Calculated results with some random noise added

approximate hybrid DFT (HSE06) run on cubic diamond (C), P–Mg complex (P_C–Mg_C) finished: (-/0) defect level above the top of the valence band = 2.98 eV
approximate hybrid DFT (HSE06) run on 3C-SiC [F-43m, no. 216], Al–Al complex (Al_Si–Al_Si) finished: (2-/-) defect level above the top of the valence band = 0.61 eV
approximate hybrid DFT (HSE06) run on β-Ga2O3 [C2/m, no. 12], vacancy–Sn complex (V_O–Sn_Ga) (remark: at or just beyond a band edge in HSE06) finished: (-/+) defect level above the top of the valence band = 3.99 eV
approximate hybrid DFT (HSE06) run on h-BN, C–C complex (C_B–C_B) finished: (-/0) defect level above the top of the valence band = 5.82 eV
approximate hybrid DFT (HSE06) run on diamond cubic Si [Fd-3m, no. 227], Si vacancy finished: (-/0) defect level above the top of the valence band = 1.05 eV
approximate hybrid DFT (HSE06) run on w-AlN, vacancy–Y complex (V_N–Y_Al) finished: (+/2+) defect level above the top of the valence band = 1.01 eV
approximate hybrid DFT (HSE06) run on α-quartz SiO2 [P3221], N on O's site next to a vacancy of O (remark: N_O–v_O(+1) has rearranged away from the named sites; N_O–v_O(0) has rearranged away from the named sites) finished: (0/+) defect level above the top of the valence band = 3.88 eV
approximate hybrid DFT (HSE06) run on baddeleyite-type HfO2, Mg–C complex (Mg_Hf–C_O) finished: (+/2+) defect level above the top of the valence band = 3.36 eV
approximate hybrid DFT (HSE06) run on wurtzite GaN [P6_3mc, no. 186], interstitial N finished: (2+/3+) defect level above the top of the valence band = -0.37 eV
approximate hybrid DFT (HSE06) run on sphalerite ZnSe, N–N complex (N_Se–N_Se) (remark: the host may rearrange around N_Se–N_Se(+2)) finished: (2+/3+) defect level above the top of the valence band = -0.19 eV
approximate hybrid DFT (HSE06) run on ZB InP, vacancy–O complex (V_P–O_P) (remark: the host may rearrange around O_P–v_P(+2); at or just beyond a band edge in HSE06) finished: (2+/4+) defect level above the top of the valence band = -0.19 eV
approximate hybrid DFT (HSE06) run on wurtzite ZnO [P63mc], Si on Zn's site next to Sn on Zn's site (remark: Si_Zn–Sn_Zn(+4) may not be converged) finished: (2+/4+) defect level above the top of the valence band = 1.53 eV